Machine-learning estimates, not calculations

With ML-estimated r2SCAN+rVV10, we obtain for the P6/mmm TaB2(0001)/C2/m Pt3Si(10-1) interface an ideal work of separation of 4.91 J m⁻².
Calculations on Fd-3m LaRu2(100) on P6/mmm YB2(11-20) with ML-estimated r2SCAN+rVV10 yield an ideal work of separation of 3.5 J m⁻².
With ML-estimated r2SCAN+rVV10, we obtain for the I41md NbAs(001)/Fm-3m Na2Te(110) interface (remark: this method failed a lab check: work of separation) an ideal work of separation of 1.13 J m⁻².
Calculations on the Pm-3m HfIr3(110)/R-3c AlF3(10-14) interface with ML-estimated r2SCAN+rVV10 (remark: this method failed a lab check: work of separation) yield an ideal work of separation of 1.09 J m⁻².
With ML-estimated r2SCAN+rVV10, we obtain for Rh(111) on Pd2Si(11−21) (Fe2P structure) (remark: this method has passed no lab check, and failed one on pairs that react) an ideal work of separation of 4.14 J m⁻².
Calculations on the Im-3m W(100)/I4/mcm KN3(001) interface with ML-estimated r2SCAN+rVV10 (remark: this method failed a lab check: work of separation) yield an ideal work of separation of 2.07 J m⁻².
With ML-estimated r2SCAN+rVV10, we obtain for I4/mcm Fe2B(001) on Fm-3m HfN(100) an ideal work of separation of 3.07 J m⁻².
Calculations on the Pnma NiSi(011)/I4/mmm Pa(101) interface with ML-estimated r2SCAN+rVV10 yield an ideal work of separation of 3.96 J m⁻².
Calculations on the P6/mmm NbB2(10-11)/P-3m1 SrMg2N2(10-11) interface with ML-estimated r2SCAN+rVV10 (remark: this method failed a lab check: work of separation) yield an ideal work of separation of 1.22 J m⁻².
Calculations on the Fm-3m Co2MnSn(110)/C2/c Ba2ZnO3(001) interface with ML-estimated r2SCAN+rVV10 (remark: this method failed a lab check: work of separation) yield an ideal work of separation of 1.31 J m⁻².
With ML-estimated r2SCAN+rVV10, we obtain for Pm-3m RuAl(100) on Fdd2 Ba3P4(110) (remark: this method failed a lab check: work of separation) an ideal work of separation of 3.56 J m⁻².
With ML-estimated r2SCAN+rVV10, we obtain for the Fm-3m Au(111)/Pm-3m Ni3Si(111) interface an ideal work of separation of 2.77 J m⁻².
With ML-estimated r2SCAN+rVV10, we obtain for the I41/a HfGeO4(001)/Fd-3m C(111) interface an ideal work of separation of 3.13 J m⁻².
Calculations on the C2/m Ni3Sn4(001)/Fm-3m Rb2TeCl6(110) interface with ML-estimated r2SCAN+rVV10 (remark: this method failed a lab check: work of separation) yield an ideal work of separation of 0.37 J m⁻².
With ML-estimated r2SCAN+rVV10, we obtain for the Fm-3m HfN(100)/R-3 Y6WO12(01-12) interface (remark: this method failed a lab check: work of separation) an ideal work of separation of 1.76 J m⁻².
With ML-estimated r2SCAN+rVV10, we obtain for Fm-3m LiBr(110) on Cmcm AgCuS(010) an ideal work of separation of 0.38 J m⁻².
Calculations on the Fm-3m HfN(100)/I4/mmm CaO2(001) interface with ML-estimated r2SCAN+rVV10 (remark: this method failed a lab check: work of separation) yield an ideal work of separation of 5.63 J m⁻².
With ML-estimated r2SCAN+rVV10, we obtain for Fm-3m Al(100) on P42/mnm SnO2(110) (remark: this method failed a lab check: work of separation) an ideal work of separation of 2.01 J m⁻².
With ML-estimated r2SCAN+rVV10, we obtain for the P42/mnm RuO2(110)/Pm-3m K3OI(110) interface (remark: this method failed a lab check: work of separation) an ideal work of separation of 0.7 J m⁻².
Calculations on Ru(0001) on YTaO4(−111) (M′-fergusonite structure) with ML-estimated r2SCAN+rVV10 (remark: this method failed a lab check: a work of adhesion's change between two substrates) yield an ideal work of separation of 1.24 J m⁻².
With ML-estimated r2SCAN+rVV10, we obtain for Pnnm Pd2B(010) on P4/mmm SrNb4O6(001) an ideal work of separation of 1.48 J m⁻².
With ML-estimated r2SCAN+rVV10, we obtain for the Fm-3m NaI(100)/Fm-3m CeO2(111) interface an ideal work of separation of 0.31 J m⁻².
With ML-estimated r2SCAN+rVV10, we obtain for the I41md NbP(001)/I4/mmm Ca4Bi2O(001) interface (remark: this method failed a lab check: work of separation) an ideal work of separation of 1.75 J m⁻².
With ML-estimated r2SCAN+rVV10, we obtain for Pd(111) on W5Si3(101) (W5Si3 structure) (remark: this method has passed no lab check, and failed one on pairs that react) an ideal work of separation of 4.65 J m⁻².
With ML-estimated r2SCAN+rVV10, we obtain for the Pm-3m LaSn3(110)/P4/mmm PdHg(110) interface an ideal work of separation of 1.6 J m⁻².
With ML-estimated r2SCAN+rVV10, we obtain for the molybdenum disilicide-structured WSi2(101)/NiAl(110) interface (remark: this method has passed no lab check, and failed one on pairs that react) an ideal work of separation of 3.52 J m⁻².
Calculations on the I4/mcm W2B(211)/Pm-3m BaNbO3(100) interface with ML-estimated r2SCAN+rVV10 yield an ideal work of separation of 2.66 J m⁻².
With ML-estimated r2SCAN+rVV10, we obtain for Fm-3m Cu(100) on P-3m1 Rb2PtC2(10-10) (remark: this method failed a lab check: work of separation) an ideal work of separation of 0.52 J m⁻².
With ML-estimated r2SCAN+rVV10, we obtain for I41md NbAs(103) on I4/mmm TiAl3(112) an ideal work of separation of 2.49 J m⁻².
Calculations on the Cmcm CrB(111)/Fm-3m GeTe(100) interface with ML-estimated r2SCAN+rVV10 (remark: this method failed a lab check: work of separation) yield an ideal work of separation of 1.71 J m⁻².
Calculations on the Pm-3m BaMoO3(111)/P63mc MoN(11-20) interface with ML-estimated r2SCAN+rVV10 yield an ideal work of separation of 3.91 J m⁻².
With ML-estimated r2SCAN+rVV10, we obtain for the Fm-3m YH2(111)/Cmc21 MoP2(010) interface an ideal work of separation of 1.99 J m⁻².